Surrogate-model predictions

* zircon-type ZrSiO₄, complex of a beryllium interstitial and a niobium dopant on a silicon site: surrogate HSE06 (remark: shallow levels aren't counted) (+3/+2) thermodynamic transition level above the valence band edge 3.77 eV